Right, the ML-estimated hardness of TiO3 is 8.9 GPa.